Within ML-r²SCAN, Mn2As2O7 (C2, No. 5) is found to have a clamped-ion dielectric permittivity ε(∞) of 3.58.